Approximate values from a learned model for materials that may not exist (not calculations):

Calculations on Fm-3m Cs2PtCl6(110) on Pn-3m Cu2O(111) with ML-r2SCAN+rVV10 (remark: this method failed a lab check) yield a work of separation (WoS) of 0.61 J/m2. Calculations on Fe(110) on BaHI(001) with ML-r2SCAN+rVV10 (remark: this method failed a lab check) yield a work of separation (WoS) of 0.68 J/m2. Calculations on Ca4Sb2O(001) on SnO2(110), fit 2 with ML-r2SCAN+rVV10 (remark: this method failed a lab check) yield a work of separation (WoS) of 1.13 J/m2. Calculations on Sr2Ta2O7(010) on Sr2PdO3(001) with ML-r2SCAN+rVV10 (remark: this method failed a lab check) yield a work of separation (WoS) of 0.90 J/m2. Calculations on Ag(110) on VP(10-10) with ML-r2SCAN+rVV10 (remark: this method failed a lab check) yield a work of separation (WoS) of 1.76 J/m2. Calculations on Nb3Sn(111) on In2S3(001) with ML-r2SCAN+rVV10 (remark: this method failed a lab check) yield a work of separation (WoS) of 2.71 J/m2. Calculations on I-42d CuAlSe2(103) on Fm-3m PtIn2(110) with ML-r2SCAN+rVV10 (remark: this method failed a lab check) yield a work of separation (WoS) of 1.15 J/m2. With ML-r2SCAN+rVV10, we obtain for Na2Te(111) on Cr2O3(01-12) (remark: this method failed a lab check) a work of separation (WoS) of 0.63 J/m2. Calculations on P-4m2 CdZnTe2(100) [zincblende (110)] on P-4m2 InGaP2(100) [zincblende (110)] with ML-r2SCAN+rVV10 (remark: this method failed a lab check) yield a work of separation (WoS) of 0.71 J/m2. With ML-r2SCAN+rVV10, we obtain for ScSb(100) on NdS(100) (remark: this method failed a lab check) a work of separation (WoS) of 1.08 J/m2. Calculations on Nb(110) on Ar(111) with ML-r2SCAN+rVV10 (remark: this method failed a lab check) yield a work of separation (WoS) of 0.12 J/m2. Calculations on Pnma CaTiO3(010) on Pca21 ZrO2(110) with ML-r2SCAN+rVV10 (remark: this method failed a lab check) yield a work of separation (WoS) of 2.23 J/m2.